Machine-learning estimates, not calculations

P-3m1 Mg3Nb6O11(10-10) on R-3m KSmS2(0001) by surrogate r²SCAN+rVV10 => interfacial work of separation 0.51 J/m²
CZTSe(100) [I-4] covered by gallium phosphide (100) [F-43m] by surrogate r²SCAN+rVV10 => interfacial work of separation 2.01 J/m²
TmTl(110) [Pm-3m] covered by bismuth ruthenate (110) [Fd-3m] by surrogate r²SCAN+rVV10 => interfacial work of separation 3.73 J/m²
calcium metaantimonate (10-12) [P-31m] covered by GeAsSe(001) [Pnna] by surrogate r²SCAN+rVV10 => interfacial work of separation 0.36 J/m²
nickel antimonide (10-11) [P63/mmc] covered by Ti3InN(111) [Pm-3m] by surrogate r²SCAN+rVV10 => interfacial work of separation 3.08 J/m²
cesium lead bromide (110) [Pm-3m] covered by copper aluminum ditelluride (110) [I-42d] by surrogate r²SCAN+rVV10 => interfacial work of separation 0.35 J/m²
P6422 TaSi2(0001) on Fm-3m CaO(100) by surrogate r²SCAN+rVV10 (remark: this method failed a lab check: work of separation) => interfacial work of separation 1.17 J/m²
I41/amd Sn(100) on Cmcm CrB(111) by surrogate r²SCAN+rVV10 => interfacial work of separation 1.94 J/m²
strontium hafnate (001) [Pnma] covered by InGaAs2(100) [P-4m2] [zincblende (110)] by surrogate r²SCAN+rVV10 => interfacial work of separation 1.28 J/m²
Ag2GeS3(100) [Cmc21] covered by zirconium ditelluride (0001) [P-3m1] by surrogate r²SCAN+rVV10 (remark: this method failed a lab check: work of separation) => interfacial work of separation 0.28 J/m²
nickel fluoride (100) [P42/mnm] covered by Co2FeSi(111) [Fm-3m] by surrogate r²SCAN+rVV10 (remark: this method failed a lab check: work of separation) => interfacial work of separation 0.8 J/m²
interface between cerium(111) and nickel germanide (111) by surrogate r²SCAN+rVV10 (remark: this method has passed no lab check, and failed one on pairs that react) => interfacial work of separation 2.87 J/m²
barium magnesium fluoride (010) [Cmc21] covered by hafnium carbide (100) [Fm-3m] by surrogate r²SCAN+rVV10 (remark: this method failed a lab check: work of separation) => interfacial work of separation 0.62 J/m²
potassium oxide (111) [Fm-3m] covered by aluminum nitride (10-10) [P63mc] by surrogate r²SCAN+rVV10 => interfacial work of separation 0.87 J/m²
BaMoO3(100) [Pm-3m] covered by AuZn(100) [Pm-3m] by surrogate r²SCAN+rVV10 => interfacial work of separation 1.57 J/m²
Pd7Se2(10-1) [P21/c] covered by titanium aluminum carbide 312 (0001) [P63/mmc] by surrogate r²SCAN+rVV10 => interfacial work of separation 4.64 J/m²